Mg3SrO4 in Pm-3m, No. 221 by ML-r2SCAN with spin–orbit coupling → magnitude of the conduction-band spin splitting 0.0 meV
Sr2PtIn6 in P-3m1, No. 164 by ML-r2SCAN meta-GGA → volume-normalized absorption cross section of a small nanosphere in water (400–700 nm) 20.0 μm²/μm³
MnIr4Si3 in I4/mmm, No. 139 by ML-r2SCAN meta-GGA → universal anisotropy factor A_U 0.56
Nd2MnGa6 in Fm-3m, No. 225 by ML-r2SCAN meta-GGA → wavelength of the reflectance dip 517 nm
CaC2O2N2 in Cc, No. 9 by ML-r2SCAN+rVV10 and r2SCAN → wavenumber of the highest-lying longitudinal polar phonon 1804 cm^-1
HgFe2Te4 in P21, No. 4 by ML-r2SCAN meta-GGA → maximum magnetic moment on an individual atom 3.42 μB
ZrGe2O6 in C2/c, No. 15 by ML-r2SCAN meta-GGA → infrared intensity sum 7929 km/mol
Sr2NiCuRh4 in C2, No. 5 by ML-r2SCAN meta-GGA → second-order elastic constant C33 169 GPa